Properties predicted by machine learning for known or invented materials

Q: What does ML-r²SCAN+rVV10 with HSE06 band edges give for Te_{Al} in GaAl5Te9 [Cm] (remark: further charges may be stable)?
A: The (0/−1) thermodynamic transition level above the valence band edge is 0.56 eV.

Q: What does an ML model of an optimally tuned hybrid with spin-orbit coupling give for TiAlInGeO6 [P-1]?
A: The estimated band-gap energy is 3.91 eV.